The ML-estimated lattice constant a shown by GdCoZn (P-62m) is 6.039 Å.
The ML-estimated lattice constant a shown by TmAl2Ir5 (I4/mmm) is 3.383 Å.
The ML-estimated lattice constant a shown by Sr2Te5As2 (P-3m1) is 5.200 Å.
The ML-estimated lattice constant a shown by Al3SrKN4 (I41/a) is 7.73 Å.
The ML-estimated lattice constant a shown by SnRh8 (I4/mmm) is 5.351 Å.
The ML-estimated lattice constant a shown by Hg0.94Be0.06Te (F-43m) is 7.03 Å.